Predictions of a model fitted to DFT (not simulated directly):

Q: What does an ML model of a dielectric-dependent hybrid + SOC give for K₀.₅Ag₀.₅NbO₃/SrGeO₃ grown on LaAlO₃(001) (remark: this method failed a lab check)?
A: The valence band offset of K₀.₅Ag₀.₅NbO₃ with respect to SrGeO₃ is 0.68 eV.

Q: What does an ML model of the study of adsorption in HSE06 (starting from r2SCAN+rVV10's structures) give for the (132) Ga₂BeTe₄ surface [I4̄]?
A: The ΔE_O* (HSE06) is 0.69 eV.